Machine-learning estimates for materials that may not exist (not simulated directly).

[ML-r2SCAN+U] La4WAuO5 in Cm, monoclinic: Poisson's ratio = 0.33
[ML-r2SCAN] MnFe4NiAl4 in R3m: Poisson's ratio = 0.30
[ML-r2SCAN+rVV10] Cu2AsSe4 in P2_1/m, monoclinic: Poisson's ratio = 0.32
[ML-r2SCAN] Sc4NbRh5 in P4/mmm, tetragonal: Poisson's ratio = 0.36
[ML-r2SCAN] Ca2YAu3 in Cmmm: Poisson's ratio = 0.32
[ML-r2SCAN] TaHfPt2 in Fm-3m, cubic: Poisson's ratio = 0.42
[ML-r2SCAN] PtTe15O48 in R-3: Poisson's ratio = 0.17
[ML-r2SCAN+rVV10] In3Ag6Ge4As12S3 in R3: Poisson's ratio = 0.34
[ML-r2SCAN+U] BaCo(CO3)F2 in P-1, triclinic: Poisson's ratio = 0.30
[ML-r2SCAN+rVV10] CuCd2GeTe4 in I-42m: Poisson's ratio = 0.40
[ML-r2SCAN+rVV10] Ba14Ho3Ta4O17 in P2_1, monoclinic: Poisson's ratio = 0.28
[ML-r2SCAN+rVV10] Sr6AlInSb6 in P1, triclinic: Poisson's ratio = 0.26
[ML-r2SCAN] HoIn3Se6 in P-3m1: Poisson's ratio = 0.31
[ML-r2SCAN] VPdIn in P4/nmm, tetragonal: Poisson's ratio = 0.35
[ML-r2SCAN] Mg6SiO8 in Fm-3m, cubic: Poisson's ratio = 0.19
[ML-r2SCAN] Zr3Ni in Cmcm: Poisson's ratio = 0.35
[ML-r2SCAN+rVV10] Bi8TeSe4S3I8 in R-3m, rhombohedral: Poisson's ratio = 0.27
[ML-r2SCAN] Pd9Ga3C in P4/mmm, tetragonal: Poisson's ratio = 0.37
[ML-r2SCAN] Li3Ga2 in R-3m: Poisson's ratio = 0.16
[ML-r2SCAN] Ba6In3Ga4Pt6Rh2 in P3m1, trigonal: Poisson's ratio = 0.34
[ML-r2SCAN] Hf2RhPd5 in Pbam, orthorhombic: Poisson's ratio = 0.30
[ML-r2SCAN] CuSi5Zn4 in P4/mmm, tetragonal: Poisson's ratio = 0.36
[ML-r2SCAN] Ta2Al2Si2NiRh6 in P-42m, tetragonal: Poisson's ratio = 0.33
[ML-r2SCAN] Sc5Al2Te in I4/mcm: Poisson's ratio = 0.26
[ML-r2SCAN+rVV10] Sc6PSe5 in C2/m, monoclinic: Poisson's ratio = 0.25
[ML-r2SCAN] Y3Pt2Ge3 in Cmcm, orthorhombic: Poisson's ratio = 0.27
[ML-r2SCAN] TiZr4N5 in I4/m, tetragonal: Poisson's ratio = 0.25
[ML-r2SCAN] Au4Pt2Fe2C in I4/mmm, tetragonal: Poisson's ratio = 0.40
[ML-r2SCAN] Si7PPt8 in P2_1/m, monoclinic: Poisson's ratio = 0.32
[ML-r2SCAN] Fe4Ga3 in I4/mmm, tetragonal: Poisson's ratio = 0.32
[ML-r2SCAN] HfTaFe2Ir2Zn2 in P-4m2, tetragonal: Poisson's ratio = 0.35
[ML-r2SCAN+rVV10] C12H10VN2O6 in C2/c: Poisson's ratio = 0.32